# Neural-network predictions for possibly hypothetical materials

Task: estimate the ML-r2SCAN+rVV10 result for a NiAl(110) coating on β-YF3-type YF3(010) (remark: this method failed a lab check).
Answer: work of separation (WoS) 0.35 J/m2

Task: estimate the ML-r2SCAN+rVV10 result for an Os(0001) coating on orthorhombic perovskite-type CaTiO3(100) (remark: this method failed a lab check).
Answer: work of separation (WoS) 1.32 J/m2

Task: estimate the ML-r2SCAN+rVV10 result for an Ir(111) coating on V-terminated A15-type V3Si(111) (remark: this method failed a lab check).
Answer: work of separation (WoS) 5.25 J/m2

Q: What does ML-r2SCAN+rVV10 give for a Cr(110) coating on tugarinovite-type MoO2(−101) (remark: this method failed a lab check)?
A: The work of separation (WoS) is 3.04 J/m2.

Q: What does ML-r2SCAN+rVV10 give for a Pt3Sn(111) coating on Si-terminated A15-type V3Si(111) (remark: this method failed a lab check)?
A: The work of separation (WoS) is 3.87 J/m2.

Q: What does ML-r2SCAN+rVV10 give for a Co(0001) coating on B-terminated aluminium diboride-type TiB2(0001) (remark: this method failed a lab check)?
A: The work of separation (WoS) is 5.01 J/m2.

Q: What does ML-r2SCAN+rVV10 give for a TiN(001) coating on Sr-terminated orthorhombic perovskite-type SrHfO3(010) (remark: this method failed a lab check)?
A: The work of separation (WoS) is 0.95 J/m2.

Q: What does ML-r2SCAN+rVV10 give for an Ir(111) coating on B-terminated CuAl2-type Mo2B(001) (remark: this method failed a lab check)?
A: The work of separation (WoS) is 4.99 J/m2.

Task: estimate the ML-r2SCAN+rVV10 result for a Ca(001) coating on rutile-type MgF2(100) (remark: this method failed a lab check).
Answer: work of separation (WoS) 0.54 J/m2

Task: estimate the ML-r2SCAN+rVV10 result for a Pb(111) coating on fluorite-type SrF2(111) (remark: this method failed a lab check).
Answer: work of separation (WoS) 0.29 J/m2

Task: estimate the ML-r2SCAN+rVV10 result for Re(0001) on BaO-ended BaTiO3(001) (cubic perovskite structure) (remark: this method failed a lab check).
Answer: work of separation (WoS) 0.67 J/m2

Task: estimate the ML-r2SCAN+rVV10 result for a Pb(111) coating on Sn-terminated 211 MAX-type Ti2SnC(0001) (remark: this method failed a lab check).
Answer: work of separation (WoS) 1.11 J/m2

Q: What does ML-r2SCAN+rVV10 give for a Pt(001) coating on Zr-terminated aluminium diboride-type ZrB2(0001) (remark: this method failed a lab check)?
A: The work of separation (WoS) is 6.20 J/m2.

Q: What does ML-r2SCAN+rVV10 give for a Co(0001) coating on ζ-Fe2N-type Mo2C(101) (remark: this method failed a lab check)?
A: The work of separation (WoS) is 4.00 J/m2.

Task: estimate the ML-r2SCAN+rVV10 result for a CuAu(101) coating on B-terminated rhombohedral MoB2-type MoB2(0001) (remark: this method failed a lab check).
Answer: work of separation (WoS) 2.65 J/m2

Task: estimate the ML-r2SCAN+rVV10 result for an Ir(111) coating on ζ-Fe2N-type Mo2C(101) (remark: this method failed a lab check).
Answer: work of separation (WoS) 4.45 J/m2

Q: What does ML-r2SCAN+rVV10 give for an Ag(111) coating on ζ-Fe2N-type V2C(110) (remark: this method failed a lab check)?
A: The work of separation (WoS) is 2.54 J/m2.

Task: estimate the ML-r2SCAN+rVV10 result for an In(101) coating on rutile-type SnO2(101) (remark: this method failed a lab check).
Answer: work of separation (WoS) 1.40 J/m2

Task: estimate the ML-r2SCAN+rVV10 result for a Rh(001) coating on scheelite-type CaMoO4(112) (remark: this method failed a lab check).
Answer: work of separation (WoS) 1.05 J/m2

Task: estimate the ML-r2SCAN+rVV10 result for Zr(0001) on RuB2(210) (ruthenium diboride structure) (remark: this method failed a lab check).
Answer: work of separation (WoS) 4.64 J/m2

Q: What does ML-r2SCAN+rVV10 give for a Rh(111) coating on tugarinovite-type WO2(111) (remark: this method failed a lab check)?
A: The work of separation (WoS) is 2.35 J/m2.

Q: What does ML-r2SCAN+rVV10 give for an Al(111) coating on Al-terminated 312 MAX-type Ti3AlC2(0001) (remark: this method failed a lab check)?
A: The work of separation (WoS) is 2.16 J/m2.

Task: estimate the ML-r2SCAN+rVV10 result for a Pd(001) coating on Co-terminated FeSi-type CoSi(111) (remark: this method failed a lab check).
Answer: work of separation (WoS) 4.01 J/m2

Task: estimate the ML-r2SCAN+rVV10 result for a Sn(100) coating on Si3N4(0001) (β-silicon nitride type) (remark: this method failed a lab check).
Answer: work of separation (WoS) 0.84 J/m2

Task: estimate the ML-r2SCAN+rVV10 result for Au(001) on LiF(110) (rock salt structure) (remark: this method failed a lab check).
Answer: work of separation (WoS) 0.51 J/m2

Task: estimate the ML-r2SCAN+rVV10 result for a Sb(0001) coating on fluorite-type BaF2(110) (remark: this method failed a lab check).
Answer: work of separation (WoS) 0.19 J/m2

Task: estimate the ML-r2SCAN+rVV10 result for a Cu(111) coating on FeB-type TiSi(110) (remark: this method failed a lab check).
Answer: work of separation (WoS) 2.86 J/m2

Task: estimate the ML-r2SCAN+rVV10 result for a RuAl(110) coating on zircon-type ZrSiO4(101) (remark: this method failed a lab check).
Answer: work of separation (WoS) 1.40 J/m2

Task: estimate the ML-r2SCAN+rVV10 result for an Au(001) coating on cubic perovskite-type SrVO3(110) (remark: this method failed a lab check).
Answer: work of separation (WoS) 0.83 J/m2

Q: What does ML-r2SCAN+rVV10 give for a Cr(110) coating on FeB-type ZrSi(210) (remark: this method failed a lab check)?
A: The work of separation (WoS) is 3.46 J/m2.

Task: estimate the ML-r2SCAN+rVV10 result for an AgMg(110) coating on anti-CdI2-type Ta2C(0001) (remark: this method failed a lab check).
Answer: work of separation (WoS) 3.19 J/m2

Task: estimate the ML-r2SCAN+rVV10 result for a Pd(001) coating on Nb-terminated 211 MAX-type Nb2AlC(0001) (remark: this method failed a lab check).
Answer: work of separation (WoS) 5.69 J/m2